Properties predicted by machine learning (not simulated directly)

According to an ML model of a learned potential, amorphous La70As30 oxynitride with 34% N has a density of 5.7 g/cm^3.

At the ML model of a learned potential level, amorphous Cu₂₁Ge₂₉S₅₀ shows a density of 3.5 g/cm^3.

At the ML model of a learned potential level, amorphous 80.2SiO₂·19.8Sc₂O₃ shows a density of 2.6 g/cm^3.

According to an ML model of a learned potential, amorphous Si₀.₆₂Y₀.₃₈O₁.₃₆₂N₀.₂₉₉ has a density of 3.6 g/cm^3.

At the ML model of a learned potential level, amorphous Si₀.₈₃La₀.₁₄Y₀.₀₃O₁.₁₄₄N₀.₅₁₄ shows a density of 3.3 g/cm^3.

At the ML model of a learned potential level, amorphous Ge30Ga15S42Se13 shows a density of 3.8 g/cm^3.

At the ML model of a learned potential level, amorphous 84.4SiO₂·10.4La₂O₃·5.2Sc₂O₃ shows a density of 3.1 g/cm^3.

According to an ML model of a learned potential, amorphous As43Ge10Se47 has a density of 4.2 g/cm^3.